ML-r2SCAN+rVV10 with HSE06 band edges gives the tetragonal Ba$_3$In$_2$O$_6$(001)/hexagonal BN(0001) heterojunction a valence offset (film less substrate) of 1.37 eV.

ML-r2SCAN with HSE06 band edges predicts that CuAl/SiGe(100) (remark: this method failed a lab check) has an electron barrier of 0.67 eV.

ML-DFT-r2SCAN predicts that Zr$_3$Y on an a-SiO$_2$ substrate (remark: a learned potential made the glass; this method failed a lab check) has an effective work function of 3.35 eV.

ML-DFT-r2SCAN predicts that hexagonal Ti$_2$CaBaN$_4$ (P6$_3$) has a shear modulus of 42.7 GPa.